Source of all values: a machine-learned model estimating the named method's output, not calculations or measurements. Some random noise has been added.

For reference, the ML-r²SCAN+rVV10 work of adhesion (energy per area to part the interface into relaxed surfaces, leaving the impurity where the energy is lower) for the Ag(001)/TaN(10-10) (tungsten carbide structure) interface with 0.36 ML of H (remark: this method has passed no lab check, and failed one on pairs that react) is about 0.9 J/m2.
The ML-r²SCAN+rVV10 data give the impurity-modified work of separation for the Au(001)/Al-terminated Nb2AlC(0001) (211 MAX structure) stack with 8.0 atoms of F per square nanometre between the layers (remark: this method has passed no lab check, and failed one on pairs that react) as 1.59 J/m2.
The ML-r2SCAN prediction for the relaxed adhesion energy (work per area to split the interface, minimized over which surface keeps the impurity) of W(110) in contact with MgO(110) (rock salt structure) across an interface containing C at an areal density of 13.4 nm^-2 (remark: not checked against measurements) is 0.59 J/m2.
Note that the ML-r²SCAN+rVV10 relaxed work of separation (cost per unit area of detaching the film, with the impurity on the more favourable face) for the interface between Co(0001) and SiO2(0001) (quartz structure) containing F at a coverage of 0.15 ML (remark: this method failed a lab check: a work of adhesion's change between two substrates) is about 0.3 J/m2.
With the ML-r2SCAN functional, the relaxed separation work (lower of the values for leaving the impurity on the film or on the substrate) for Ti(0001) in contact with AlF3(10-10) (rhombohedral trifluoride structure) across an interface containing an amount of P equivalent to 0.56 ML (remark: not checked against measurements) works out to 0.8 J/m2.
With the ML-r2SCAN functional, the impurity-modified work of separation for the Ir(001)/Y2O3(110) (bixbyite structure) interface after the addition of Zr at 0.40 monolayer coverage (remark: not checked against measurements) works out to about 2.46 J/m2.
For the interfacial work of separation (both surfaces relaxed, impurity retained by the one that binds it more strongly) of Tl(0001) bonded to B-terminated TaB2(0001) (aluminium diboride structure) with C at 1.43 monolayer coverage in between (remark: this method has passed no lab check, and failed one on pairs that react), ML-r²SCAN+rVV10 yields about 0.6 J/m2.
Next is the Sb(0001)-on-NiGe(011) (MnP structure) interface carrying Si at 11.2 atoms per nm² (remark: not checked against measurements), where ML-r2SCAN puts the relaxed film-substrate work of separation at 0.1 J/m2.
[ML-r2SCAN] The relaxed separation work for the Al(001)/VN(001) (rock salt structure) stack with an amount of O equivalent to 0.70 ML between the layers (remark: not checked against measurements) is 0.5 J/m2.
